Surrogate-model predictions

When a Mg–Na defect pair (Mg(B)–Na(B)) in c-BN is calculated with surrogate HSE06 (remark: shallow levels aren't counted), the (-/2-) charge transition level above the VBM is 2.42 eV.
We ran ML-estimated HSE06 on a Sc–W defect pair (Sc(Zr)–W(Zr)) in baddeleyite (ZrO₂) and found that its Eb ((Sc(Zr)-W(Zr))′′ formed from Sc(Zr)′ + W(Zr)′, positive if bound) is -0.13 eV.